Within an ML model of a dielectric-dependent hybrid + spin-orbit coupling, the junction between BaSnO3 and Sr0.5Ba0.5HfO3 (substrate: LSAT(001)) (remark: this method failed a lab check) is found to have a conduction band offset of the second layer with respect to the first layer of 2.38 eV.

orthorhombic Ag2PbGeSe4 in Ama2 was studied in ML-DFT-HSE06, where its predicted band gap equals 1.62 eV.

Within ML-DFT-r2SCAN, the (010) surface of orthorhombic Nb3WIr4 in Pmmm is found to have a specific surface energy of 2.87 J/m^2.

monoclinic Ti11WC12 in C2/m was studied in ML-DFT-r2SCAN, where its shear modulus μ equals 213 GPa.